Estimates, from a fitted model

For each compound: ML-estimated Debye temperature Θ_D [K]; ML-estimated volume per atom [Å³]; ML-estimated room-temperature thermal conductivity [W/(cm K)]; ML-estimated formation enthalpy [eV/atom]
Zr0.6Mo0.4: 264 19.87 0.16 -0.13
GeSb (Fm-3m): 229 24.1 0.44 0.00
CdH2: 243 12.43 0.037 0.17
YCo: 292 20.0 0.14 -0.17
Ta2V1.7Si2.3: 466 14.52 0.15 -0.61
PrAl0.77Ir0.23In: 256 24.1 0.12 -0.62
HfNbTi0.9Zr0.1 (Im-3m): 188 19.60 0.13 -0.05
TaCo0.3075Fe0.9225Te3: 182 24.2 0.013 -0.33
LuMgCo4: 316 14.39 0.18 -0.21
Ti4Mn2O: 453 13.57 0.066 -0.96
KSmP2S6: 226 23.6 0.009 -1.17
LiCo2Si: 630 10.48 0.9 -0.38
Cd2Sn (Fm-3m, cubic): 173 25.6 0.38 -0.01
Ca(Co2B)6: 552 10.00 0.19 -0.28
Co2Rh15Se15: 280 16.76 0.050 -0.38
Gd6Ga0.5In0.5Co2: 192 25.4 0.026 -0.31
Fe3CoGe4: 387 13.26 0.038 -0.14
NbAl2O6: 763 9.99 0.054 -3.17
Fe6Ge3WC: 392 11.80 0.052 -0.08
BaAsCu4: 243 18.09 0.19 -0.32
BaHf(GeO3)3: 393 15.14 0.023 -2.60
Sm2Pt3Si5: 341 17.11 0.11 -0.98
AlSi2Ru2: 487 13.75 0.10 -0.64
Lu0.87Sc0.13MnSi: 349 17.46 0.032 -0.63
Zr2Fe0.24Ni0.76: 225 18.67 0.077 -0.33
NbVW: 324 15.99 0.50 -0.04
Dy0.4Nd0.6: 161 32.9 0.09 -0.06
BaBi2Pt: 163 29.6 0.09 -0.74
HfSnRu2: 390 16.16 0.077 -0.69
EuSn4Au3: 166 23.6 0.18 -0.41
Ba5Ga4Ge6: 259 28.3 0.071 -0.59
Ba3ReHg2O5: 203 19.64 0.012 -2.06